Q: What does ML-r2SCAN meta-GGA give for Ta2HfC in Cmmm?
A: The plasma frequency is 4.48 eV.